These calculated values have been blurred a little, so none is exact.

The association energy for Fermi level in the middle of the gap (isolated defects minus complex) obtained with approximate HSE06 for Ge on Al's site next to a vacancy of N in wurtzite AlN (P63mc) is 0.02 eV.
Checked the approximate PBE0 transition level (0/+2) above E_v for H_i–H_i in HfZrO4 (Pc, ordered alloy) and got 3.94 eV.
Based on approximate HSE06, the three-dimensional migration energy for diffusion of interstitial Ag in LaAlO3 (R-3c, rhombohedral, +2 charge state, unpaired electrons: 1) is estimated at 2.00 eV.
Based on approximate r2SCAN+rVV10 with HSE06 band edges, the valence band offset E_v(HfNCl) − E_v(InOBr) for 1L-InOBr/1L-HfNCl (remark: this method failed a lab check: barrier for holes) is estimated at about 0.1 eV.
The approximate HSE06 highest saddle-point energy for solute jumps for Li migration by the vacancy mechanism in BeO (P63mc, wurtzite, on Be's site, paired with a vacancy of Be, charge -3) (remark: The guest and the vacancy have formal charges of one sign, so they may repel, and be kept together only by the definition) is 0.19 eV.
In the case of O_N–Si_B in cubic BN, the transition level (0/+2) below E_c from approximate HSE06 is about 2.15 eV.
With the approximate r2SCAN functional, the E_seg (from bulk Si) for the Si0.75Ge0.25/Si(110) heterojunction with Zn on an interfacial Ge or Si site (impurity sheet density 0.6×10¹⁴ cm⁻²) (remark: the alloy is an ordered stand-in) works out to -0.16 eV.
In approximate HSE06 + spin-orbit coupling, the conduction band offset E_c(GaAs) − E_c(Al0.125Ga0.875As0.6875P0.3125) associated with the Al0.125Ga0.875As0.6875P0.3125–GaAs heterointerface, pseudomorphic on GaAs(001) is about -0.20 eV.
Estimated 3D migration energy E_m (upper bound) for diffusion of interstitial Cr in GeO2 (P42/mnm, rutile, +3 charge state, unpaired electrons: 3) (approximate r2SCAN): about 1.93 eV.
The entry for 1L-Mo0.75W0.25S2/1L-ZrS2 records the approximate r2SCAN+rVV10 with HSE06 band edges conduction band offset E_c(Mo0.75W0.25S2) − E_c(ZrS2) as about 0.64 eV.
Q: What is the approximate r2SCAN bulk-to-interface segregation energy ΔE_seg (In0.5Ga0.5P bulk reference) for In0.5Ga0.5P on GaAs(001) with Cu incorporated interstitially at the interface (impurity sheet density 0.78×10¹⁴ cm⁻²)? A: about -0.07 eV.
Note on Ga_Ge–V_Ge in diamond-cubic Ge (Fd-3m): double acceptor level (-2/-1) above E_v with approximate r2SCAN is 0.18 eV.
Based on approximate HSE06, the [0 0 1] migration barrier for Au migration by the interstitial mechanism in Si3N4 (P63/m, β-phase, charge +1) is estimated at 0.2 eV.
For 1L-HfNBr/1L-GaS (remark: this method failed a lab check: barrier for holes), we find the approximate r2SCAN+rVV10 with HSE06 band edges valence band offset E_v(GaS) − E_v(HfNBr) to be about -0.33 eV.
Question: For Zn_Ga–V_O in β-Ga2O3, what is the association energy for neutral pair from neutral constituents (isolated defects minus complex) in approximate HSE06? Answer: 2.22 eV.
Our approximate r2SCAN estimate of the association energy for (La_Hf-P_Si) (q = +1) from La_Hf (q = 0) + P_Si (q = +1) (isolated defects minus complex) for La_Hf–P_Si in HfSiO4 (I41/amd) is about 0.5 eV.
For Pmc21 AlInN2(010) [wurtzite (10-10)] on P3221 SiO2(10-10), approximate r2SCAN+rVV10 with HSE06 band edges gives the valence band offset E_v(AlInN2) − E_v(SiO2) as 1.97 eV.
Note that the approximate r2SCAN 3D migration energy E_m (upper bound) for diffusion of interstitial Ar in SiO2 (P3221, α-quartz, neutral) is 1.39 eV.
